Surrogate-model predictions

ML-estimated DFT-HSE06 gives Mg on Si's site next to interstitial Na in 4H-SiC (space group P63mc) (remark: shallow levels aren't counted) a donor level (+/0) above Ev of 0.28 eV.

estimated DFT-HSE06 predicts that Cd on Hf's site next to interstitial Ni in HfO2 (space group Pca21) has an E_bind (positive if bound) for (Cd(Hf)-Ni(i)) (q = -1) from Cd(Hf) (q = -2) + Ni(i) (q = +1) of 0.96 eV.